{"formula": "monoclinic Cs2In2Bi2Te5As", "sg": "P21/m", "xc": "ML-r²SCAN", "estimated band gap [eV]": 0.0}
{"formula": "ZnScHfN3", "sg": "P3m1", "xc": "ML-r²SCAN", "estimated band gap [eV]": 1.8}
{"formula": "orthorhombic IrAs3", "sg": "Pmm2", "xc": "ML-r²SCAN+rVV10", "estimated band gap [eV]": 0.0}
{"formula": "hexagonal La3Te2Ir10", "sg": "P6322", "xc": "ML-r²SCAN+rVV10", "estimated band gap [eV]": 0.0}
{"formula": "monoclinic Co2CrIn", "sg": "C2/c", "xc": "ML-r²SCAN", "estimated band gap [eV]": 0.0}
{"formula": "PbTl2F4", "sg": "R3", "xc": "ML-r²SCAN+rVV10", "estimated band gap [eV]": 3.7}
{"formula": "tetragonal CaPt4Ga2", "sg": "P42/mnm", "xc": "ML-r²SCAN", "estimated band gap [eV]": 0.0}
{"formula": "hexagonal Ca2NiSi3", "sg": "P6/mmm", "xc": "ML-r²SCAN", "estimated band gap [eV]": 0.0}